Estimates, from a fitted model

# ML-estimated band gap [eV]; ML-estimated formation enthalpy [eV/atom]; ML-estimated atomic volume [Å³]
Mn2.95Pd0.05Si2Te6 = 1.13 -0.37 27.6
K₂Te₄Ni₃ = 0.51 -0.53 27.2
VZn₁.₈Ca₀.₂BiO₆ = 2.53 -1.96 13.19
BeSe₂ = 2.24 -0.56 18.07
CsCaI3 = 5.16 -1.87 44.7
Mg₂AgGa₀.₂₅Al₀.₇₅S₄ = 3.42 -1.28 21.7
Zn₀.₂₅Hg₀.₇₅Cu₂SiS₄ (Pmn2₁) = 1.99 -0.54 19.01
Sc₀.₀₈Ga₀.₉₂N (P6₃mc) = 3.46 -0.80 11.75
AgIn₀.₉₇Sn₀.₀₃O₂ = 2.85 -1.25 14.54
LiPr(MoO₄)₂ = 3.70 -2.53 13.64
EuAgPS₄ = 2.34 -1.01 22.9
Rb₂CuBr₂I₂ = 1.53 -1.27 37.1
CoSb₁.₅As₀.₅ = 0.23 -0.21 18.89
CdBiTe₃ = 0.46 -0.26 32.4
BiOBr₀.₉₆I₀.₀₄ = 2.51 -1.17 21.1
Lu4GaSbS9 = 2.13 -1.68 21.4
CsZnAs = 1.21 -0.54 30.6
Zn₀.₄₉Mg₀.₅₁Ga₂O₄ = 4.75 -2.36 10.37
La₄InCrS₉ = 1.55 -1.92 23.5
Ba₃BCNCl₂ = 2.20 -1.55 25.0
NaTl₂InBr₆ = 2.94 -1.15 32.1
Bi₂.₈₄La₁.₁₆Ti₃O₁₂ = 3.57 -2.66 12.79
K₂Nb₄O₁₁ (Pnna) = 3.59 -2.80 14.54
SbSF₀.₃I₀.₇ = 1.93 -0.53 27.6
BaNb₂V₆O₂₁ = 2.19 -2.56 14.67
SrCu₂N₂ = 0.92 -0.23 13.69
Cs₀.₀₂K₀.₉₈AlTe₂ = 2.63 -0.97 32.9
Sn₀.₉₆Ti₀.₀₄O₂ = 3.90 -2.03 11.80
Cs₁.₉₄Rb₀.₀₆GeAs₂Se₆ = 1.69 -0.62 31.9
Zn0.08Cd0.92Te = 1.56 -0.51 32.9
Ba₂TbInSe₅ = 2.26 -1.84 29.6
Rb₂Sn(PSe₃)₂ = 2.01 -0.64 30.4